Estimates, from a fitted model

Columns: ML-estimated volume per atom [Å³]; ML-estimated formation enthalpy [eV per atom]; ML-estimated characteristic Debye temperature [K]
V4Co5Mn2H2O18 is 11.36 -1.92 444
VMn2ClO4 is 14.20 -2.17 382
CaLi2Se2O8 is 12.89 -1.77 378
cubic ZrTe3Se8 (Ia-3) is 27.9 -0.37 175
R-3 HfAg2Br6 is 28.6 -1.16 115
zirconium cobalt silicide ZrCo2Si is 13.18 -0.67 448
SrO4As2 is 16.79 -2.03 285
Sb1.9Nb0.1O5 is 12.08 -1.55 465
C2/c Ru5Ge2 is 13.81 -0.11 380
Se3O14N2 is 14.48 -0.44 241
cubic Ca4B6O13 (I-43m) is 11.49 -3.06 560
FeTeAs2O7 is 13.74 -1.35 330
potassium sodium platinum carbide K1.6Na0.4PtC2 is 23.0 -0.11 237
Cr2H6O5F4 is 9.32 -1.72 421
Na5H3S5O14 is 12.78 -1.60 355
CoNaK2C6P6 is 21.7 0.12 254